Surrogate-model predictions for possibly hypothetical materials (not simulated directly).

Fe₃Tc₂C₄ [#194] by ML-r2SCAN → compression modulus 291 GPa
non-crystalline Sn₀.₁₇Si₀.₁Se₀.₀₆S₀.₆₇ by ML-r2SCAN+rVV10 (remark: a learned potential made the glass) → dens. 3.04 g/cm^3
Bi4As2Se3 [P-3m1], interstitial Ga by an ML model of the study of a defect (r2SCAN+rVV10, against HSE06's band edges) (remark: further charges may be stable) → E_f(defect) at EF = (EV + EC)/2 for the most favorable chemical potentials 0.25 eV
TlRuBr₆ [#12] by ML-HSE06 → estimated electronic band gap 1.13 eV
FeAg₂Ir₉ [#123] by ML-r2SCAN → enthalpy of formation 0.11 eV atom⁻¹
single-layer PbI₂/AuAl₂ (111) interface by ML-r2SCAN+rVV10 with HSE06 band edges (remark: this method failed a lab check) → electron Schottky barrier -0.15 eV
Nb₃Ir/GaN (10-10) interface by ML-r2SCAN with HSE06 band edges (remark: this method failed a lab check) → electron Schottky barrier 0.84 eV
Y₈SiSe₃S₄ [#9] by ML-r2SCAN → estimated electronic band gap 0.00 eV